| compound | symmetry | system | functional | VBM depth below vacuum [eV] |
|---|---|---|---|---|
| BaCa5O6 | C2/m | (20-1) surface, from the bulk band edges | ML-r2SCAN meta-GGA | 3.7 |